Machine-learning estimates, not calculations

Fm-3m Li2S(110) on Pm-3m SrZrO3(100)
functional: ML-r²SCAN+rVV10
ideal work of separation (W_sep): 0.93 J m⁻²

ZnS(100) [F-43m]/ThCl4(001) [I41/amd]
functional: ML-r²SCAN+rVV10
ideal work of separation (W_sep): 0.49 J m⁻²